Estimated by a model fitted to DFT

β-Ga2O3, Be at a site normally held by Ga as a nearest neighbour of Fe at an interstitial site by ML-estimated HSE06 (remark: shallow levels aren't counted) -> distance of the +2/+1 level below the conduction band 3.74 eV